Estimates for ideal, clean interfaces

surrogate r2SCAN+rVV10 run on t-HfO2 (101) with a CaZn2As2 (0001) overlayer finished: separation work = 0.8 J/m2
surrogate r2SCAN+rVV10 run on Sc3InN (110) with a Pd3Sn (110) overlayer finished: separation work = 3.6 J/m2
surrogate r2SCAN+rVV10 run on TiRu (110) with a Ni3S2 (10-11) overlayer finished: separation work = 3 J/m2
surrogate r2SCAN+rVV10 run on BaSiO3 (001) with a RuB2 (001) overlayer (remark: this method failed a lab check: work of separation) finished: separation work = 1.9 J/m2
surrogate r2SCAN+rVV10 run on AgLaOS (102) with a Ti3AlN (100) overlayer (remark: this method failed a lab check: work of separation) finished: separation work = 2.1 J/m2
surrogate r2SCAN+rVV10 run on YPtSb (110) with a PrPt2 (110) overlayer (remark: this method failed a lab check: work of separation) finished: separation work = 2.4 J/m2
surrogate r2SCAN+rVV10 run on Ir (100) with a Ru2Si (001) overlayer finished: separation work = 5.2 J/m2
surrogate r2SCAN+rVV10 run on BaMgF4 (010) with a hexagonal Co (0001) overlayer (remark: this method failed a lab check: work of separation) finished: separation work = 0.4 J/m2
surrogate r2SCAN+rVV10 run on CaSnF6 (11-20) with a Bi2Te3 (0001) overlayer finished: separation work = 0.2 J/m2
surrogate r2SCAN+rVV10 run on ZrRu (110) with a NiSi2 (111) overlayer finished: separation work = 3.8 J/m2
surrogate r2SCAN+rVV10 run on Au(001) on C-ended Ti3AlC(001) (antiperovskite structure) (remark: this method has passed no lab check, and failed one on pairs that react) finished: ideal work of separation (W_sep) = 2.7 J/m2
surrogate r2SCAN+rVV10 run on Cu3Al (100) with a Ti3AlC2 (0001) overlayer finished: separation work = 4.1 J/m2
surrogate r2SCAN+rVV10 run on P4/mmm K2PdCl4(001) on Pnma PbBr2(100) finished: separation work = 0.2 J/m2
surrogate r2SCAN+rVV10 run on Pm-3m PrHg(110) on P6/mmm HfB2(10-11) finished: separation work = 2.3 J/m2
surrogate r2SCAN+rVV10 run on Fm-3m TiN(100) on P213 CoSi(110) finished: separation work = 1.7 J/m2
surrogate r2SCAN+rVV10 run on HfPdSn (110) with a HfSi (110) overlayer (remark: this method failed a lab check: work of separation) finished: separation work = 2.7 J/m2
surrogate r2SCAN+rVV10 run on CuAlSe2 (101) with a TaBO4 (100) overlayer finished: separation work = 0.7 J/m2
surrogate r2SCAN+rVV10 run on Ti2AlN (0001) with a RuB2 (100) overlayer finished: separation work = 5.5 J/m2
surrogate r2SCAN+rVV10 run on YNi2 (100) with a ZrSiS (001) overlayer finished: separation work = 2.1 J/m2
surrogate r2SCAN+rVV10 run on InN (11-20) with a SnS2 (0001) overlayer finished: separation work = 0.4 J/m2
surrogate r2SCAN+rVV10 run on Mg2Sn (111) with a Sr3Sn2O7 (100) overlayer finished: separation work = 1.2 J/m2
surrogate r2SCAN+rVV10 run on P-3m1 Co2AlSi2(0001) on C2/c Bi2Ti4O11(201) (remark: this method failed a lab check: work of separation) finished: separation work = 1.1 J/m2
surrogate r2SCAN+rVV10 run on Fm-3m InTe(111) on P-3m1 Ba5Ta4O15(0001) (remark: this method failed a lab check: work of separation) finished: separation work = 0.4 J/m2
surrogate r2SCAN+rVV10 run on CuAlTe2 (110) with an YSi (010) overlayer (remark: this method failed a lab check: work of separation) finished: separation work = 1.3 J/m2
surrogate r2SCAN+rVV10 run on ErAs (100) with a Cu3Ge (001) overlayer finished: separation work = 1.7 J/m2
surrogate r2SCAN+rVV10 run on MgAg (111) with a LaRh (010) overlayer finished: separation work = 1.7 J/m2
surrogate r2SCAN+rVV10 run on TaB2 (10-11) with a PdAs2 (110) overlayer finished: separation work = 1.9 J/m2
surrogate r2SCAN+rVV10 run on P-3m1 CaMg2Bi2(0001) on Pnma SrCaGe(001) finished: separation work = 1.2 J/m2
surrogate r2SCAN+rVV10 run on I4/mcm Ni2B(211) on P42/nmc ZrO2(001) (remark: this method failed a lab check: work of separation) finished: separation work = 1.5 J/m2
surrogate r2SCAN+rVV10 run on Sc2C (0001) with an IrO2 (101) overlayer finished: separation work = 5.3 J/m2
surrogate r2SCAN+rVV10 run on TaTe4 (100) with a NbRu (110) overlayer finished: separation work = 2 J/m2
surrogate r2SCAN+rVV10 run on TiB (210) with a CoPt (100) overlayer finished: separation work = 4.7 J/m2